The numbers that follow are not calculations or measurements: all are machine-learned estimates of what the specified method would give. Some random noise has been added.

Within the surrogate HSE06 approximation, the pairing energy (isolated neutral defects minus neutral pair, positive if bound) for an interstitial O atom directly beside a single Sb atom replacing Si in SiGe, ordered as zinc blende (the real alloy is random) takes the value about 0.52 eV.
Next is the Ir(111)/BaO-ended cubic perovskite-type BaSnO3(001) boundary decorated with a sheet density of 1.3e15 S atoms per cm² (remark: not checked against measurements), where surrogate r2SCAN puts the relaxed adhesion energy (work per area to split the interface, minimized over which surface keeps the impurity) at 0.17 J/m².
If surrogate r2SCAN+rVV10 is used for the Co(0001)/CrB-type VB(111) interface after the addition of 8.6 N atoms per square nanometre (remark: this method has passed no lab check, and failed one on pairs that react), the resulting film-substrate work of separation (including relaxation, with the impurity remaining on the surface where it is more stable) is about 3.2 J/m2.
The separation energy per unit area (after relaxation, impurity kept on the side that minimizes the energy) that surrogate r2SCAN assigns to the Sn(100)/FeB-type TiSi(210) boundary decorated with 2.7 N atoms per square nanometre (remark: not checked against measurements) is about 0.9 J/m2.
Estimated pairing energy (isolated neutral defects minus neutral pair, positive if bound) for interstitial Ti with the Nb_i defect as its nearest neighbour in CdTe (surrogate HSE06): about 2.40 eV.
The neutral complex binding energy that surrogate HSE06 assigns to the Hf interstitial with F at a site normally held by O as its nearest neighbour in Ga2O3 is about -1.8 eV.
For SiGe, ordered as zinc blende (the real alloy is random) with Ag on the Si sublattice sitting right next to one W atom in an interstitial position (remark: all defects neutral), the defect-pair binding energy expected from surrogate HSE06 is 1.8 eV.
Result for orthorhombic perovskite-type LaScO3(001) covered first with 8.6e14 atoms/cm² of N and then with Mo(110) (remark: this method failed a lab check: a work of adhesion's change between two substrates), surrogate r2SCAN+rVV10 level, work of separation (relaxed separated slabs minus the joined interface, per unit area, with the impurity on its preferred side): 1.8 J/m2.
With exchange and correlation described by surrogate r2SCAN, the segregation energy (negative when the best interface site is more stable than a site inside the semiconductor) for Be substituting for Si at the buried interface of Y3Ge5-covered Si(111) (remark: an idealized interface) is -1.22 eV.
Note that the surrogate HSE06 neutral-interstitial binding energy for an extra Cl atom between lattice sites added to a cluster of one Se substituted next to a vacancy in Si (Fd-3m) is 3.46 eV.
Within surrogate HSE06, the pair stabilization energy (energy saved by combining two neutral defects into a neutral complex) for Zr on a host lattice site paired with interstitial Zn at nearest-neighbour distance in germanium comes to 3.0 eV.
Question: For the In(101)/tetragonal zirconia-type ZrO2(001) stack with H at a dose of 1.1e15 cm^-2 between the layers (remark: this method failed a lab check: a work of adhesion's change between two substrates), what is the relaxed work of separation (impurity left on the energetically preferred surface) in surrogate r2SCAN+rVV10? Answer: about 0.46 J/m².
Our surrogate r2SCAN estimate of the interfacial dopant segregation energy for a substitutional B atom at an interface site in the RhO2/SiGe(001) stack (remark: an idealized interface) is -1.6 eV.
Surrogate r2SCAN relaxed work of separation (cost per unit area of detaching the film, with the impurity on the more favourable face) for the interface between CuAu(101) and Co2Si-type Ni2Si(210) containing F at a coverage of 2/3 ML (remark: not checked against measurements): about 0.5 J/m2.
